Zr2V2Cu6CN2O12 in P3m1, no. 156 / ML-DFT-r2SCAN / estimated VBM–CBM gap 0.3 eV